compound  space group  system  functional  remark  result
AlNbO₄ on top of GaP  -  -  ML-r2SCAN with hybrid band edges  a learned potential made the glass; this method failed a lab check  CBO (insulator relative to the semiconductor) 0.60 eV
SnSe(100) (Pnma) with an Al(100) (Fm3̄m) overlayer  -  -  ML-r2SCAN+rVV10 with HSE06 band edges  this method failed a lab check  Schottky barrier to the conduction band 0.42 eV
Hf₀.₆Al₀.₄O₁.₈ on top of 1L-MoS₂  -  -  ML-r2SCAN with hybrid band edges, after melting in r2SCAN  this method failed a lab check  CBO (insulator relative to the semiconductor) 2.39 eV
MgCu2Pt3F18  R-3  at 300 K  ML-r2SCAN  -  lattice thermal conductivity without isotope scattering 3.22 W/mK